Output of a DFT surrogate (not simulated directly).

## Sn17.3In15.4Mg4.9O62.5 glass
ML-r2SCAN+rVV10 results
remark: a learned potential made the glass
Young's modulus E: 120 GPa

## crystalline TaNbN2–a-HfO2 interface, interfacial oxygen 2 nm⁻²
ML-r2SCAN results
remark: a learned potential made the glass
unrelaxed work of adhesion: 4.05 J m-2

## Mg2PN3 [#36], silver incorporated on the magnesium sublattice
ML-r2SCAN with HSE06 band edges results
remark: further charges may be stable
trap level Et − Ev (0/−1): 1.48 eV

## USe2Cl2 [C2/m]
ML-HSE06 results
estimated band-gap energy: 1.90 eV

## GaAs0.9375P0.0625/In0.5Al0.25Ga0.25As0.25P0.75 on GaAs0.9375Sb0.0625(001)
ML-HSE06 + SOC results
remark: this method failed a lab check
conduction-band offset (In0.5Al0.25Ga0.25As0.25P0.75 minus GaAs0.9375P0.0625): 0.20 eV

## SnSi [#186], (10-11) face
ML-r2SCAN results
surface energy γ: 0.99 J m-2

## GeSn (Sn fraction 0.125)/In0.3125Al0.6875As0.25P0.75 interface, coherently strained to (110)-oriented Ge
ML-HSE06 + SOC results
remark: this method failed a lab check
conduction-band offset (In0.3125Al0.6875As0.25P0.75 minus Ge0.875Sn0.125): 0.25 eV

## HgGaAlSiN4 [I-4], (121) surface
ML-r2SCAN results
surface energy γ: 1.99 J m-2

## La2CuScS5 [Cmc21], (100) surface, from the bulk band edges
ML-HSE06 results
IP: 5.03 eV

## RbMg4(AlO3)3 [Ama2], N on O's site, in the growth that favours it most
ML-r2SCAN with HSE06 band edges results
remark: further charges may be stable
formation energy (EF = Eg/2): 2.16 eV

## ThCo2Ni3 [P4/mmm]
ML-r2SCAN results
plasma frequency: 3.29 eV

## Mg6TaSi4N15 [#31], (110) face
ML-r2SCAN+rVV10 results
IP: 4.31 eV

## InGaAs (In fraction 0.5)/GaP interface, coherently strained to (001)-oriented GaAs
ML-HSE06 + SOC results
remark: this method failed a lab check
valence-band offset (In0.5Ga0.5As minus GaP): 0.47 eV

## Cd2ZnSe3 [#9]
ML-HSE06 results
estimated band-gap energy: 1.74 eV

## KSnIO6 [#149]
ML-r2SCAN+rVV10 results
estimated band-gap energy: 3.04 eV

## a-SiO2/a-HfO2 (oxide layer: 75% Ta + 25% Ho)
ML-r2SCAN results
remark: a learned potential made the glass; this method failed a lab check; the HfO2 is largely crystalline
Vth shift: -0.132 V